cubic rubidium fluoride (100) on top of hexagonal BaAgP(10-10) by ML-r²SCAN+rVV10 (remark: this method failed a lab check) => separation work 0.35 J/m2
Fe2Pt3WO11 [Cmmm, orthorhombic] by ML-PBEsol+U => total (electronic + ionic) dielectric constant 19.3
CsSr2InBr4 [P2/m, monoclinic] by ML-HSE => predicted electronic band gap 2.76 eV
Sc2Se2S [P-3m1], (01-11) surface by ML-r²SCAN => ionization potential 5.74 eV
Ra4In2Se7 [Cmcm, orthorhombic], (151) surface plane, from the bulk band edges by ML-HSE => ionization potential 4.84 eV
Ag3Co [Immm], (011) surface by ML-r²SCAN => E_surf 1.07 J/m2
ZnNi3 [Cmcm, orthorhombic], (131) surface plane by ML-r²SCAN => E_surf 1.91 J/m2
hexagonal tungsten carbide (10-10)/monoclinic ScAl3N4(010) [wurtzite (11-20)] interface by ML-r²SCAN+rVV10 with HSE06 band edges (remark: this method failed a lab check) => n-type SBH 2.22 eV
Si17ReS36 [P-6m2, hexagonal] by ML-HSE06+D3 => predicted electronic band gap 1.70 eV
TiZn2 on AlGaN2(10-10) by ML-r²SCAN => specific interface energy γ_i 0.34 J/m2
Cs3Eu(AsO4)2 [P21/m], at 300 K by ML-r²SCAN => phonon thermal conductivity of the isotopically pure crystal 0.84 W/(m·K)
Sr(H2VO4)2 [Fdd2, orthorhombic] by ML-HSE => predicted electronic band gap 5.07 eV
TiS2 [P-3m1, trigonal] by ML-r²SCAN+rVV10 => average linear thermal expansivity at room temperature 19.3 ppm/K
ScHf3Cu2 [P-62m, hexagonal], (10-13) surface plane by ML-r²SCAN => work function Φ 3.68 eV
Ta3Au/germanium(100) Schottky contact by ML-r²SCAN with HSE06 band edges (remark: this method failed a lab check) => n-type SBH 0.52 eV
1L-α-In2Se3 (tetrahedral indium down) supported on rhenium(0001) by ML-r²SCAN+rVV10 => unrelaxed work of separation W_sep 3.04 J/m2
CuCrSeO6 [P4_2nm, tetragonal] by ML-HSE => electronic dielectric constant 9.0
Ca3FeRhO6 [R-3c, rhombohedral], absolute temperature 300 K by ML-r²SCAN+U => phonon thermal conductivity of the isotopically pure crystal 4.3 W/(m·K)
SrHfO3/Ba0.5Pb0.5HfO3 on K0.5Na0.5NbO3(001) by an ML model of a dielectric-dependent hybrid + spin-orbit coupling (remark: this method failed a lab check) => VBO (SrHfO3 relative to Ba0.5Pb0.5HfO3) -0.92 eV
PdCd12As23 [P1, triclinic] by ML-HSE => predicted electronic band gap 0.27 eV
1L-SnS2 supported on molybdenum disilicide (110) by ML-r²SCAN+rVV10 => unrelaxed work of separation W_sep 2.64 J/m2
ScNb3S6 [P6_3/mcm, hexagonal], (11-22) surface plane, from the bulk band edges by ML-r²SCAN => ionization potential 4.50 eV
Ba2Al4In12Pt9 [P-4m2, tetragonal] by ML-r²SCAN => B_0 97 GPa
glassy hafnium lanthanum oxynitride (Hf0.7La0.3O0.944N0.604) by ML-r²SCAN+rVV10 (remark: a learned potential made the glass) => ΔE_f -2.93 eV/atom
glassy silicon titanium oxynitride (Si0.92Ti0.08O1.405N0.396) by ML-r²SCAN (remark: a learned potential made the glass) => formation energy E_f -2.43 eV/atom
Sr3IrO6 [R-3, rhombohedral] by ML-r²SCAN and HSE06 => total (electronic + ionic) dielectric constant 11.6
AlCd4Ga7O16 [Cm], O migration by the vacancy mechanism, charge: -2, path: the easiest by ML-HSE06 on a learned potential's paths => barrier height for migration 1.05 eV
BaCaSiO4 [Pnma, orthorhombic] by ML-HSE => electronic dielectric constant 2.99
a-N2Si2O9/4H-SiC stack by ML-r²SCAN with hybrid band edges (remark: a learned potential made the glass; this method failed a lab check) => CBO (N2Si2O9 relative to 4H-SiC) 2.35 eV
ErPt2Si [Pnma], (013) surface by ML-r²SCAN => E_surf 1.55 J/m2
ordered MgSe0.75S0.25 [P-43m, cubic] by ML-r²SCAN+rVV10 => electron effective mass 0.244 m₀
hexagonal niobium diselenide (0001) on top of cubic LaMg(100) by ML-r²SCAN+rVV10 (remark: this method failed a lab check) => separation work 2.68 J/m2